Estimates, from a fitted model

# ML-estimated modulus of rigidity [gigapascals]; ML-estimated melting point T_m [kelvins]; ML-estimated volume modulus [gigapascals]
EuFe2As1.61P0.39 is 40 1426 48.4
Ni0.05Ru0.95S1.95 is 120 1817 187
VSi1.94P0.06 is 150 1905 167
Fe3Au is 48 1415 129
Pb2C [P6222] is 20 779 55
Zr2SnSi is 68 2055 121
Cr2C (dichromium carbide) is 140 1942 242
Ti2FeNi3 is 66 1460 176
Pr2YSi2Ir2 is 39 1763 107
BTeMo is 47 1707 63
V4Cu5 is 61 1326 154
ErZnSi is 60 1676 89
PrInS3 is 31 1449 75
SrHfSe3 is 31 1678 62
dolomite-type SrMg(CO3)2 is 41 1343 84
KCaF3 (potassium calcium fluoride) is 28 1409 50
BaAl0.3Fe0.7F5 is 27 1034 54
ErAs2C2 is 33 1348 62
NbVTa is 49 2278 193
B0.67C0.29N0.71 is 190 1625 206
Mo0.49W0.51O2 is 110 1971 246
FeNbS4 is 31 1362 53
Fe0.7Nd0.3VO4 is 43 1468 99
GdAlAsP is 40 1766 78
CaH4SeO6 is 17 712 40.0
Al5Cs9F26K2 is 14 1002 27.2
Al0.651In0.279B2 is 110 1619 162
CdB2 [P6/mmm, hexagonal] is 90 1519 147
Cr2GeO4 is 70 1740 133
Sb0.96Sn0.04 is 21 732 40.2
BaW0.15Mo0.85O4 is 27 1745 57
La7Sn3 is 24 1660 45.0